Properties predicted by machine learning for possibly hypothetical materials:

ML-DFT-r2SCAN predicts that a substitutional Al impurity at the C site (Al_C) in hexagonal beryllium carbide [P6_3/mmc, hexagonal] (remark: further charges may be stable) has a transition level above valence band (+1/0) of 0.78 eV.

ML-r²SCAN with HSE06 band edges gives Ho on Sr's site in SrCd2S3 [P-3m1] (remark: further charges may be stable; 4f levels left out) a transition level above valence band (+1/0) of 2.45 eV.

ML-DFT-HSE06 gives Cl on O's site in CaWO4 [I41/a] (remark: further charges may be stable) a transition level above valence band (+1/0) of 3.79 eV.

ML-r²SCAN with HSE06 band edges gives Rh on Zn's site in Zn2TeS [Cm] (remark: further charges may be stable) a transition level above valence band (+1/0) of 0.27 eV.

ML-DD-RSH-CAM gives a substitutional Gd impurity at the Li site (Gd_Li) in monoclinic lithium orthoborate [P2_1/c, monoclinic] (remark: further charges may be stable; 4f levels left out) a transition level above valence band (+1/0) of 7.41 eV.

ML-r²SCAN with HSE06 band edges predicts that Nb on U's site in Tl2UGeS4 [P2/m] (remark: further charges may be stable) has a transition level above valence band (+1/0) of 0.73 eV.

ML-DFT-HSE06 predicts that the O self-interstitial (O_i) in rhombohedral calcium carbonate [R-3c, rhombohedral] (remark: further charges may be stable) has a transition level above valence band (+1/0) of 0.72 eV.

ML-r²SCAN with HSE06 band edges predicts that a substitutional N impurity at the Ge site (N_Ge) in cubic magnesium germanide [Fm-3m, cubic] (remark: further charges may be stable) has a transition level above valence band (+1/0) of 0.41 eV.

ML-r²SCAN with HSE06 band edges predicts that Cl on O's site in LaYO3 [Pnma] (remark: further charges may be stable) has a transition level above valence band (+1/0) of 5.21 eV.

ML-DD-RSH-CAM gives a substitutional F impurity at the Se site (F_Se) in trigonal tungsten sulfoselenide [P-3m1, trigonal] (remark: further charges may be stable) a transition level above valence band (+1/0) of 0.57 eV.

ML-r²SCAN+rVV10 with HSE06 band edges predicts that the Na self-interstitial (Na_i) in orthorhombic AlAs2Na3P14 [Amm2, orthorhombic] (remark: further charges may be stable) has a transition level above valence band (+1/0) of 1.91 eV.

ML-DD-RSH-CAM gives antisite S on the Hf sublattice (S_Hf) in trigonal Ag2HfS6Sc2 [P-31m, trigonal] (remark: further charges may be stable) a transition level above valence band (+1/0) of 0.31 eV.

ML-DFT-HSE06 gives interstitial P in ZnAlPS [Cc] (remark: further charges may be stable) a transition level above valence band (+1/0) of 1.29 eV.

ML-DFT-HSE06 predicts that Se on Si's site in Si24Se47S [P1] (remark: further charges may be stable) has a transition level above valence band (+1/0) of 0.52 eV.

ML-r²SCAN with HSE06 band edges gives a substitutional Mn impurity at the In site (Mn_In) in monoclinic Cu2HgIn2S5 [Cm, monoclinic] (remark: further charges may be stable) a transition level above valence band (+1/0) of 0.19 eV.

ML-r²SCAN with HSE06 band edges predicts that F on S's site in Sr2P2S6 [P21/c] (remark: further charges may be stable) has a transition level above valence band (+1/0) of 1.88 eV.

ML-DFT-HSE06 gives a substitutional Ge impurity at the As site (Ge_As) in monoclinic AsBa3SSbSr [C2/m, monoclinic] (remark: further charges may be stable) a transition level above valence band (+1/0) of 0.27 eV.

ML-DFT-HSE06 predicts that antisite Mo on the Y sublattice (Mo_Y) in monoclinic MoN3Y [C2/c, monoclinic] (remark: further charges may be stable) has a transition level above valence band (+1/0) of 2.04 eV.

ML-r²SCAN+rVV10 with HSE06 band edges gives a substitutional S impurity at the P site (S_P) in orthorhombic Ba2In5P5 [Pnma, orthorhombic] (remark: further charges may be stable) a transition level above valence band (+1/0) of 0.82 eV.

ML-DFT-HSE06 predicts that a substitutional Ti impurity at the Pu site (Ti_Pu) in rhombohedral CePu3Rb4S8 [R-3m, rhombohedral] (remark: further charges may be stable) has a transition level above valence band (+1/0) of 0.87 eV.

ML-DFT-HSE06 predicts that the O vacancy (V_O) in monoclinic Bi2O5Zn2 [P2_1/m, monoclinic] (remark: further charges may be stable) has a transition level above valence band (+1/0) of 2.04 eV.

ML-r²SCAN with HSE06 band edges gives antisite Zn on the S sublattice (Zn_S) in orthorhombic CaS3Zn2 [Imm2, orthorhombic] (remark: further charges may be stable) a transition level above valence band (+1/0) of 2.13 eV.

ML-DFT-HSE06 gives O vacancy in K3LiSiO4 [P21/c] (remark: further charges may be stable) a transition level above valence band (+1/0) of 2.76 eV.

ML-DFT-HSE06 gives antisite As on the Ga sublattice (As_Ga) in hexagonal gallium arsenide [P6_3mc, hexagonal] (remark: further charges may be stable) a transition level above valence band (+1/0) of 0.67 eV.